According to ML-r2SCAN, Ag2Pd5Sn (I4/mmm) has a solar absorptance of an opaque sample of 34.2 %.
At the ML-r2SCAN level, AgNb8 (Fmmm) shows a C33 of 232 GPa.
According to ML-r2SCAN, a neutral nitrogen-site vacancy in NSi7 (P-43m) (N-rich limit) has an unrelaxed defect formation energy of 3.92 eV.
According to ML-r2SCAN, Al4CuHf2Ir (Pbcn) has a maximum ρλ over the transport axes of 38.1 ×10⁻¹⁶ Ω m².
At the ML-r²SCAN+rVV10 level, Mg2Te4Tl (P21/m) shows a mean atomic volume of 31.5 Å³ per atom.
According to ML-r²SCAN+rVV10, ordered Cs1.5Na1.5TlSe3 (C2/m) has a predicted ∂E_g/∂(ln V) of -0.46 eV.
According to ML-r²SCAN+U, BaF9Fe6MgO8 (P-1) has a predicted ∂E_g/∂(ln V) of 0.20 eV.
At the ML-r²SCAN+rVV10 level, B2 SmRh(110) on top of cubic Ca3BiN(110) shows an interface dipole potential step ΔV of 1.78 eV.
According to ML-r²SCAN+U shifted to the HSE06 gap, K2PaCl5F (Cm) has a direct absorption coefficient at 589 nm of 0.0 per μm.
At the ML-r2SCAN level, PbW3 (P4/mmm) shows a cohesive energy of the solid of 6.45 eV atom⁻¹.
At the ML-r2SCAN level, AgLa2Sn6 (P-3m1) shows an atomisation energy per atom including spin-orbit effects of 3.67 eV atom⁻¹.
At the ML-r²SCAN+rVV10 level, Ca2La2PSb2 (I4/mmm) shows an E-modulus of 77 GPa.